Estimates from a network trained on simulations for known or invented materials:

compound  space group  system  functional  formation energy [eV]
LaAl2Mg9  I41/amd  neutral Mg vacancy, Mg-rich  ML-r²SCAN  0.62